Output of a DFT surrogate for known or invented materials (not first-principles results)

Calculations on the (100) surface of Cs3(NO3)2(N3) [Cmc21] with ML-r2SCAN meta-GGA yield an occupied surface-state energy referenced to the valence band top of 0.220 eV.
With ML-r2SCAN meta-GGA, we obtain for cubic scandium nitride ScN12 [Fm-3m] a reflectivity (633 nm) of 8.7 %.
With ML-r2SCAN meta-GGA, we obtain for orthorhombic Li-Mn-Pt-Au compound Li3Mn4Pt4Au3 [Cmmm] an electrical resistivity times electron MFP of 22.4 ×10⁻¹⁶ Ω m².
Calculations on tetragonal Y3In4B4C3 [I4/mmm] with ML-r2SCAN meta-GGA yield a highest lattice vibrational frequency of 1325 cm⁻¹.